{"compound": "HfCuGeAl", "space_group": "F-43m", "method": "ML-r²SCAN", "CIE L*": 77}
{"compound": "ScAuSi3", "space_group": "I4mm", "method": "ML-r²SCAN", "CIE L*": 82}
{"compound": "TiFeIrPt", "space_group": "Pmmm, No. 47", "method": "ML-r²SCAN", "CIE L*": 84}
{"compound": "Ti₂SnBi", "space_group": "P2₁/m, No. 11", "method": "ML-r²SCAN+rVV10", "CIE L*": 75}
{"compound": "Hf₃Fe₂Ni", "space_group": "P4/mmm, No. 123", "method": "ML-r²SCAN", "CIE L*": 75}
{"compound": "Ti₂PbC MAX phase", "method": "ML-r²SCAN", "CIE L*": 76}
{"compound": "BaPd₁₄Bi", "space_group": "P4/mmm, No. 123", "method": "ML-r²SCAN", "CIE L*": 81}
{"compound": "Ba₂Sc₁₀GaSn₃Ir₄Rh₂", "space_group": "Cmm2, No. 35", "method": "ML-r²SCAN", "CIE L*": 73}